Estimates for ideal, clean interfaces

When YNi2(111) on Cs(100) is calculated with surrogate r2SCAN+rVV10, the work of interfacial separation is 0.76 J m⁻².
We ran surrogate r2SCAN+rVV10 on NbAu2(10-10) on Ag2BaGeS4(110) (remark: this method failed a lab check: work of separation) and found that its work of interfacial separation is 2.19 J m⁻².